Machine-learning estimates, not calculations

Q: What does estimated HSE06 give for S on the O site next to an extra, interstitial Cl atom in bixbyite In2O3 (Ia-3) (remark: shallow levels aren't counted)?
A: The energy of the +3/+1 transition above the valence band top is 1.25 eV.

Task: estimate the ML-estimated HSE06 result for substitutional In on the Si site in the first coordination shell of a single Al atom replacing Si in zinc-blende SiC.
Answer: Fermi-level-dependent binding energy at mid-gap -0.49 eV

Task: estimate the ML-estimated HSE06 result for an extra, interstitial Li atom paired with interstitial Mn in wurtzite ZnO.
Answer: pair binding energy at total charge +1 0.21 eV

Task: estimate the ML-predicted HSE06 result for P on Si's site next to interstitial C in diamond cubic Si.
Answer: energy gain upon P_Si(+1) + C_i(0) → P_Si–C_i(+1) 0.42 eV

Q: What does ML-predicted HSE06 give for C substituting for O as a nearest neighbour of the Be-on-Hf substitution in HfO2 (Pca21)?
A: The binding energy of the pair in charge state -4 is -0.68 eV.

Q: What does ML-predicted HSE06 give for the Hf-on-La substitution paired with a single Lu atom replacing Al at nearest-neighbour distance in rhombohedral LaAlO3 (R-3c) (remark: shallow levels aren't counted)?
A: The transition level above valence band (+1/0) is 4.81 eV.

Q: What does ML-HSE06 give for the As-on-N substitution immediately neighbouring Se on the N sublattice in wurtzite GaN?
A: The binding energy associated with As_N(0) + Se_N(+1) → As_N–Se_N(+1) is 0 eV.

Q: What does surrogate r2SCAN give for the +1 state of the As interstitial in zinc-blende ZnS?
A: The kinetic barrier to long-range diffusion is 0.83 eV.

Task: estimate the ML-HSE06 result for the +1 state of interstitially diffusing Au in GaP (zinc-blende).
Answer: rate-limiting migration barrier 0.5 eV

Q: What does ML-estimated HSE06 give for one Ta atom in place of a host Zr atom in the first coordination shell of one Mn atom in place of a host Zr atom in monoclinic ZrO2?
A: The binding energy associated with Mn_Zr(+2) + Ta_Zr(+1) → Mn_Zr–Ta_Zr(+3) is -0.23 eV.

Task: estimate the ML-predicted HSE06 result for Mo on the In sublattice directly beside As substituting for In in zinc-blende InP.
Answer: binding energy of the pair in charge state +3 -0.23 eV

Task: estimate the ML-estimated HSE06 result for the 1NN complex of the As_Si substitutional defect with an extra Fe atom between lattice sites in α-quartz SiO2 (remark: shallow levels aren't counted).
Answer: transition level below conduction band (+3/+2) 7.5 eV